ML-r2SCAN meta-GGA predicts that TiPd5Au2 in P4/mmm has a bulk modulus B of 180 GPa. ML-r2SCAN meta-GGA gives Y2Si2P4Pd5Pt3 in P-4m2 a Drude plasma energy ħΩ_p of 3.83 eV. ML-r2SCAN meta-GGA predicts that CdMo in contact with HfSiO4, with 2 O/nm² at the interface (remark: a learned potential made the glass) has a W_sep (unrelaxed) of 1.07 J/m2. ML-r2SCAN meta-GGA gives Li2ZnO2 in Immm a G of 49 GPa. ML-r2SCAN meta-GGA gives Na2ZnMgF6 in P21/c a hole mass of 6.4 m_e. ML-r2SCAN meta-GGA gives OsCo2GaC in P4/mmm a ΔHf of 0.12 eV/atom. ML-r²SCAN+rVV10 predicts that the Fe(110)/NiSi2(110) interface (remark: this method failed a lab check) has a work of separation W_sep of 4.00 J/m2. ML-r²SCAN+rVV10 predicts that (H6IO6)(HSO4) in P-1 has a ΔHf of -0.96 eV/atom. ML-r2SCAN meta-GGA gives amorphous Ta49La29Si22 oxide (remark: a learned potential made the glass) a formation energy E_f of -3.19 eV/atom. ML-HSE06 hybrid DFT gives LiCoBr2F in C2/m a clamped-ion dielectric permittivity ε(∞) of 3.24. ML-r2SCAN meta-GGA gives amorphous Co0.39Al0.31Ta0.21Ga0.09 alloy (remark: a learned potential made the glass; the modulus is about 15% above a fully relaxed glass's) an elastic modulus (E) of 156 GPa. ML-r²SCAN+rVV10, from the Fermi surface gives Ca6Sc4Al2As3 in P-3m1 a mean free-carrier plasma frequency ωpl of 1.72 eV. ML-r²SCAN+rVV10 gives Nb2AlV2GaS7 in C2/m a hole mass of 2.04 m_e. ML-r²SCAN, quasi-harmonic to first order predicts that MnCo10B3 in Fm-3m has a mean linear thermal expansion coefficient at 300 K from r2SCAN of 11.7 ×10⁻⁶ K⁻¹. an ML model of an optimally tuned hybrid with spin-orbit coupling gives Cs2CuCl3 in C2/c a predicted bandgap of 5.79 eV. ML-r²SCAN+rVV10 with HSE06 band edges predicts that the Fm-3m HfC(100)/P-31m PbSb2O6(11-20) contact (remark: this method failed a lab check) has a barrier height ΦBn of 1.05 eV.